# Values estimated by a neural network (not first-principles results)

According to ML-DFT-r2SCAN, amorphous Al56Ti30Ge14 oxide (remark: a learned potential made the glass) has a predicted E_gap (incl. tail states) of 3.18 eV.

At the ML-r2SCAN with HSE06 band edges level, a silver-on-aluminum substitution (Ag_Al) in cubic LiAl8Tl2F27 [P4_332] (optimal growth conditions for forming the defect) (remark: further charges may be stable) shows a formation energy for EF in the middle of the band gap of 0.86 eV.

At the ML-DFT-r2SCAN level, tetragonal ZrInAg5Ir2O12 [P4mm] shows a predicted Eg of 0.00 eV.

At the ML-r2SCAN+rVV10 level, a neutral arsenic monovacancy (V_As) in hexagonal Ca5As3 [P6_3/mcm] (under arsenic-rich conditions) shows a ΔEf of 4.17 eV.

According to ML-HSE06, on the structure from r2SCAN+U, monoclinic Na2MnV2O8 [C2] has a high-frequency dielectric constant ε∞ of 3.88.

According to ML-r2SCAN with hybrid band edges, amorphous Ta0.7La0.3O1.89N0.21 on a Si substrate (remark: a learned potential made the glass; this method failed a lab check) has a ΔEc (Ta0.7La0.3O1.89N0.21 minus Si) of 0.90 eV.

According to ML-DFT-HSE06, monoclinic CoBr2·6H2O [C2/m] has a predicted Eg of 4.61 eV.

According to ML-r2SCAN+rVV10, the interface between CuAu(101) and C49-structured ZrSi2(111) (remark: this method failed a lab check) has a work of interfacial separation per unit area of 2.34 J m⁻².

At the ML-r2SCAN+rVV10 level, Im-3m K(110)/Fd-3m C(100), lattice match 3 (remark: this method failed a lab check) shows an interface separation energy of 1.45 J m⁻².

According to ML-DFT-r2SCAN, monoclinic Ba5CaAu3 [P2/m] has a predicted Eg of 0.00 eV.

At the ML-DFT-HSE06 level, monoclinic BeNb6Zn2N12 [P2_1] shows a predicted Eg of 2.25 eV.

At the ML-r2SCAN+rVV10 level, La2MgSnO6 [P21/c] shows a hole eff. mass of 2.52 m0.

At the ML-r2SCAN and HSE06 level, CaPbF6 [Aem2] shows an ε(0) of 7.5.

At the ML-DFT-r2SCAN level, a hexagonal YAu3In2(11-20) slab [P6_3/mmc] shows an E_vac − EF of 4.26 eV.

According to ML-r2SCAN+U and HSE06, V2O5 [P4/n] has a high-frequency dielectric constant ε∞ of 5.06.

At the ML-r2SCAN+rVV10 level, a bilayer of La2PSe2 (remark: this method failed a lab check) shows a separation work of 0.307 J m⁻².

At the ML-r2SCAN+rVV10 level, B-Si-Al-O-N glass (cation ratio B:Si:Al = 41:31:28, N/(N+O) = 0.13) (remark: a learned potential made the glass) shows a formation energy E_f of -2.57 eV/atom.

At the ML-r2SCAN+rVV10 level, C28H26Mn2Nb4O10 [P-1] shows a predicted Eg of 2.64 eV.

At the ML-r2SCAN+rVV10 level, As in dilute solid solution in rhombohedral Sb (elemental antimony) [R-3m] shows an E_sol relative to the pure solute element of 0.11 eV.

According to ML-r2SCAN+rVV10, amorphous La48Nb42Zr10 oxide (remark: a learned potential made the glass) has a formation energy E_f of -3.42 eV/atom.

At the ML-r2SCAN+rVV10 level, the interface between Al(111) and rock salt-structured NbC(001) (remark: this method failed a lab check) shows a work of interfacial separation per unit area of 1.76 J m⁻².

At the ML-DFT-HSE06 level, Ba5Mg6Hg4P10O40 [P21] shows a predicted Eg of 3.96 eV.

At the ML-DFT-r2SCAN level, cubic TiMnCoRh [F-43m] shows a Drude plasma frequency of 3.37 eV.

According to ML-DFT-r2SCAN, monoclinic PrAm5N6 [C2/m] has a Drude plasma frequency of 1.88 eV.

At the ML-DFT-r2SCAN level, KPt2Bi2 [P4/nmm] shows a formation energy per atom of -0.33 eV/atom.

At the ML-r2SCAN+rVV10 level, Mg21Mn3Zn8Se32 [I4mm] (remark: without LO-TO splitting) shows a maximum zone-center phonon frequency (no LO-TO splitting) of 331 1/cm.

At the ML-DFT-r2SCAN level, Ta0.44Si0.37Al0.19Ox glass (remark: a learned potential made the glass) shows an energy of formation of -2.96 eV/atom.

At the ML-DFT (LDA) level, rhombohedral Ti2ScN2 [R-3m] shows a formation energy per atom of -1.81 eV/atom.

At the ML-r2SCAN+rVV10 level, amorphous Ga28Te67Se5 (remark: a learned potential made the glass) shows a density of 5.39 g/cc.

According to ML-HSEsol, Li2Sr3Br8 [C2/m] has a formation energy per atom of -2.10 eV/atom.

According to ML-DFT-HSE06, trigonal RaPbBi4NiMnSi12O36 [P3] has a predicted Eg of 2.65 eV.

According to an ML model of a learned potential, Sb–Te–Se–S glass (5 at.% Sb, 41 at.% Te, 46 at.% Se and 8 at.% S) has a density of 4.93 g/cc.